Output of a DFT surrogate for real and hypothetical materials (not first-principles results):

We ran ML-DFT (r2SCAN) on a neutral V_{Ba} center in triclinic Ba4Ni2H9 [#2] (Ba-rich) and found that its unrelaxed formation energy is 3.3 eV.